A fitted model's guesses for known or invented materials.

## Al1 Ba2 S5 Sb1 in Pnma, (210)-oriented surface, from the bulk band edges
ML-HSE06 results
ionization potential (IP): 5.6 eV

## PbFCl-type LaSF, (100)-oriented surface, from the bulk band edges
ML-r2SCAN results
ionization potential (IP): 5.7 eV

## MnZnP7 in P1, (100) surface, from the bulk band edges
ML-HSE06 results
ionization potential (IP): 5.6 eV

## As3 La2 Zn2 in C2/m, (110)-oriented surface, from the bulk band edges
ML-HSE06 results
ionization potential (IP): 3.8 eV

## Li1 Mg1 O4 V1 in Imma, (112)-oriented surface, from the bulk band edges
ML-r²SCAN+U results
ionization potential (IP): 7.8 eV

## Ag1 Rb1 Te3 Th1 in P-1, (010)-oriented surface, from the bulk band edges
ML-r²SCAN+rVV10 results
ionization potential (IP): 3.2 eV

## Au1 O6 Sr1 Y2 in P21/c, (11-1)-oriented surface, from the bulk band edges
ML-r2SCAN results
ionization potential (IP): 4.8 eV

## Ag1 Al1 Mo2 O8 in C2/m, (001)-oriented surface, from the bulk band edges
ML-r2SCAN results
ionization potential (IP): 6.2 eV

## Ca2 Cu3 Mg1 Mn3 O12 in P3m1, (11-22)-oriented surface, from the bulk band edges
ML-r2SCAN results
ionization potential (IP): 5.3 eV

## Ca1 Te3 Zn2 in Cc, (33-1)-oriented surface, from the bulk band edges
ML-HSE06 results
ionization potential (IP): 5.7 eV

## B7 Br1 Ni3 O13 in I-4c2, (100)-oriented surface, from the bulk band edges
ML-r2SCAN results
ionization potential (IP): 7.7 eV

## Ca2MgMnSe4 in P2/m, (001) surface, from the bulk band edges
ML-r2SCAN results
ionization potential (IP): 5.2 eV

## Cl1 O5 Sc1 Se1 U1 in P21/c, (011)-oriented surface, from the bulk band edges
ML-HSE06 results
ionization potential (IP): 8.1 eV

## Co1 F6 Ni1 Sn1 in P312, (010)-oriented surface, from the bulk band edges
ML-r²SCAN+U results
ionization potential (IP): 6.4 eV

## Bi1 K3 Pu2 S6 in C2/m, (40-1)-oriented surface, from the bulk band edges
ML-HSE06 results
ionization potential (IP): 4.7 eV

## zircon-type YVO4, (112)-oriented surface, from the bulk band edges
ML-r2SCAN results
ionization potential (IP): 7.9 eV

## Ga1 O15 Sr5 Ta1 Zn6 in P-421m, (001)-oriented surface, from the bulk band edges
ML-HSE06 results
ionization potential (IP): 4.2 eV

## C6H8MnO4 in C2/c, (010)-oriented surface, from the bulk band edges
ML-HSE06 results
ionization potential (IP): 6.0 eV

## Ag1 Be2 Ga1 S4 in I-42m, (101)-oriented surface, from the bulk band edges
ML-HSE06 results
ionization potential (IP): 6.5 eV

## O3 Sr1 Zr1 in I4, (100)-oriented surface, from the bulk band edges
ML-r²SCAN+U results
ionization potential (IP): 6.1 eV

## As1 P1 Sn1 Zn1 in P21, (102)-oriented surface, from the bulk band edges
ML-r2SCAN results
ionization potential (IP): 5.1 eV

## C16H36Ag2N4Se5 in R3, (11-20)-oriented surface, from the bulk band edges
ML-r²SCAN+rVV10 results
ionization potential (IP): 4.8 eV

## Mg1 O4 Te1 in I41/acd, (101)-oriented surface, from the bulk band edges
ML-HSE06 results
ionization potential (IP): 8.3 eV

## F1 In1 O3 Ra2 in P4/nmm, (211)-oriented surface, from the bulk band edges
ML-r2SCAN results
ionization potential (IP): 3.5 eV

## NiGa2O4 in P4122, (110) surface, from the bulk band edges
ML-HSE06 results
ionization potential (IP): 6.9 eV

## BaHf4(VO4)6 in R-3, (0001) surface, from the bulk band edges
ML-r2SCAN results
ionization potential (IP): 8.1 eV

## Cs1 H1 O4 Se1 in P21/c, (001)-oriented surface, from the bulk band edges
ML-HSE06 results
ionization potential (IP): 8.1 eV

## S13 Si4 V2 in P-1, (001)-oriented surface, from the bulk band edges
ML-r²SCAN+rVV10 results
ionization potential (IP): 6.1 eV

## B1 Bi1 Mn2 O10 P2 in P21/m, (011)-oriented surface, from the bulk band edges
ML-HSE06 results
ionization potential (IP): 7.3 eV

## ordered Ba0.75Sr0.25F2 in I4/mmm, (110)-oriented surface, from the bulk band edges
ML-r2SCAN results
ionization potential (IP): 7.2 eV

## Na1 O8 Ta3 in P21/c, (110)-oriented surface, from the bulk band edges
ML-HSE06 results
ionization potential (IP): 9.5 eV

## Cs2 P2 S6 in Immm, (100)-oriented surface, from the bulk band edges
ML-r²SCAN+rVV10 results
ionization potential (IP): 5.4 eV